Surrogate-model predictions for possibly hypothetical materials (not calculations):

CaLaMgO₆Sb in P2₁, No. 4 by ML-HSE06 => estimated bandgap energy 5.74 eV
Pt₅Rh in C2/m, No. 12 by ML-r2SCAN => bulk modulus B0 263 GPa